Surrogate-model predictions

Task: estimate the ML-r2SCAN+rVV10 result for LaRh2(100) (Fd-3m) deposited on NdGa2(10-12) (P6/mmm).
Answer: work of separation 3.14 J m⁻²

Task: estimate the ML-r2SCAN+rVV10 result for VIr3(100) (Pm-3m) deposited on HfGe2(021) (Cmcm).
Answer: work of separation 4.05 J m⁻²

Q: What does ML-r2SCAN+rVV10 give for Al(001)/Sr-terminated SrZrO3(010) (orthorhombic perovskite type) (remark: this method failed a lab check: a work of adhesion's change between two substrates)?
A: The work of separation is 1.06 J m⁻².

Task: estimate the ML-r2SCAN+rVV10 result for ScAl3(110) (Pm-3m) deposited on Li2S(110) (Fm-3m) (remark: this method failed a lab check: work of separation).
Answer: work of separation 1.3 J m⁻²

Task: estimate the ML-r2SCAN+rVV10 result for TiAl(001) (P4/mmm) deposited on AlP(110) (F-43m) (remark: this method failed a lab check: work of separation).
Answer: work of separation 3.21 J m⁻²

Q: What does ML-r2SCAN+rVV10 give for ZrAl3(001) (I4/mmm) deposited on Ni3Se2(10-11) (R32)?
A: The work of separation is 1.87 J m⁻².

Task: estimate the ML-r2SCAN+rVV10 result for Ba2In2O5(100) (Ima2) deposited on SrIn2P2(10-10) (P6_3/mmc).
Answer: work of separation 1 J m⁻²

Q: What does ML-r2SCAN+rVV10 give for Fd-3m ZrW2(110) on Cmcm La3TaO7(100) (remark: this method failed a lab check: work of separation)?
A: The work of separation is 1.97 J m⁻².

Q: What does ML-r2SCAN+rVV10 give for Ru4Si3(001) (Pnma) deposited on CuS(0001) (P6_3/mmc)?
A: The work of separation is 2.22 J m⁻².

Task: estimate the ML-r2SCAN+rVV10 result for R-3m SrSn2As2(0001) on P6/mmm YGa2(0001).
Answer: work of separation 1.71 J m⁻²

Q: What does ML-r2SCAN+rVV10 give for KLuS2(10-14) (R-3m) deposited on GaP(110) (F-43m)?
A: The work of separation is 0.64 J m⁻².

Q: What does ML-r2SCAN+rVV10 give for Mo2C(010) (Pbcn) deposited on MnIr(112) (P4/mmm)?
A: The work of separation is 4.26 J m⁻².

Task: estimate the ML-r2SCAN+rVV10 result for NdZn(111) (Pm-3m) deposited on InSb(111)B (F-43m) (remark: this method failed a lab check: work of separation).
Answer: work of separation 2.03 J m⁻²

Q: What does ML-r2SCAN+rVV10 give for Si3N4(10-10) (P31c) deposited on YScO3(100) (Pnma)?
A: The work of separation is 3.04 J m⁻².

Q: What does ML-r2SCAN+rVV10 give for CuTe(001) (Pmmn) deposited on TaP(001) (I4_1md)?
A: The work of separation is 2.35 J m⁻².

Q: What does ML-r2SCAN+rVV10 give for LaNi2(110) (Fd-3m) deposited on BaF2(110) (Fm-3m) (remark: this method failed a lab check: work of separation)?
A: The work of separation is 0.96 J m⁻².

Task: estimate the ML-r2SCAN+rVV10 result for TiAlN2(001) (P4/mmm) [rock salt (100)] deposited on Hf2Si(211) (I4/mcm).
Answer: work of separation 2.78 J m⁻²

Task: estimate the ML-r2SCAN+rVV10 result for ZrW2(100) (Fd-3m) deposited on Na(100) (Im-3m).
Answer: work of separation 1.62 J m⁻²

Task: estimate the ML-r2SCAN+rVV10 result for Imma BaAg2(011) on P-62m NaO(10-10) (remark: this method failed a lab check: work of separation).
Answer: work of separation 1.22 J m⁻²

Q: What does ML-r2SCAN+rVV10 give for Pt(110) (Fm-3m) deposited on CaSe(100) (Fm-3m) (remark: this method failed a lab check: work of separation)?
A: The work of separation is 1.64 J m⁻².

Q: What does ML-r2SCAN+rVV10 give for Ag2F(10-10) (P-3m1) deposited on BaZnF4(010) (Cmc2_1) (remark: this method failed a lab check: work of separation)?
A: The work of separation is 0.57 J m⁻².

Task: estimate the ML-r2SCAN+rVV10 result for P42/mnm ZnF2(100) on P4/nmm PrOI(001).
Answer: work of separation 0.27 J m⁻²

Q: What does ML-r2SCAN+rVV10 give for P4/mmm FePt(001) on I-42d ZnGeP2(100) (remark: this method failed a lab check: work of separation)?
A: The work of separation is 2.72 J m⁻².

Task: estimate the ML-r2SCAN+rVV10 result for TiAl(001) (P4/mmm) deposited on Cr3C(011) (Pnma).
Answer: work of separation 5.28 J m⁻²